Surrogate-model predictions

## polar orthorhombic HfO2, P at a site normally held by O with Na occupying one Hf site as its nearest neighbour
ML-predicted HSE06 results
energy gain upon Na_Hf(-3) + P_O(+1) → Na_Hf–P_O(-2): 1.32 eV